A fitted model's guesses (not simulated directly)

crystal	symmetry	theory	highest LO frequency of the IR-active modes [cm^-1]
triclinic BaMo(AsO<sub>4</sub>)<sub>2</sub>	P-1	ML-r²SCAN+U and HSE06	944